Estimated by a model fitted to DFT

Ho (0001) grown on W₂C (101) / ML-r²SCAN+rVV10 / interface separation energy 4.2 J/m^2
PrPt₂ (110) grown on Zr₂InN (0001) / ML-r²SCAN+rVV10 / interface separation energy 3.84 J/m^2
Ta (110) grown on YB₄ (100) / ML-r²SCAN+rVV10 / interface separation energy 3.13 J/m^2
TaSb₂ (201̄) grown on Ti₂AlN (101̄0) / ML-r²SCAN+rVV10 / interface separation energy 1.45 J/m^2
Zr (101̄1) grown on InP (100) / ML-r²SCAN+rVV10 (remark: this method failed a lab check: work of separation) / interface separation energy 3.68 J/m^2
Y₂BiO₂ (001) grown on LiAlSi (100) / ML-r²SCAN+rVV10 (remark: this method failed a lab check: work of separation) / interface separation energy 2.32 J/m^2
LaInO₃ (110) grown on BaMg₂P₂ (0001) / ML-r²SCAN+rVV10 / interface separation energy 1.44 J/m^2
Re (0001) grown on K (110) / ML-r²SCAN+rVV10 / interface separation energy 1.24 J/m^2
Sr (101̄1) grown on TbAs (100) / ML-r²SCAN+rVV10 / interface separation energy 1.37 J/m^2
HfB₂ (112̄0) grown on Ca₅P₃O₁₂F (112̄0) / ML-r²SCAN+rVV10 (remark: this method failed a lab check: work of separation) / interface separation energy 1.38 J/m^2
Nb (110)/B-terminated TiB₂ (0001) / ML-r²SCAN+rVV10 (remark: this method has passed no lab check, and failed one on pairs that react) / work of interfacial separation per unit area 6.96 J/m^2
Mo₂N (101) grown on CoPt (100) / ML-r²SCAN+rVV10 / interface separation energy 4.66 J/m^2